Surrogate-model predictions

surrogate r²SCAN+rVV10 predicts that the BeO (11-20)/CoF2 (110) interface has a separation work of 0.87 J m-2.